# Approximate values from a learned model for materials that may not exist

formula; space group; theory; remark; result
MnI4O12 bilayer; -; ML-r2SCAN+rVV10; this method failed a lab check; work of adhesion (W_ad) 0.73 J/m2
MgCrTi(PO4)3; R3c; ML-r2SCAN+U; without LO-TO splitting; highest phonon wavenumber at q = 0 (without LO–TO splitting) 1243 1/cm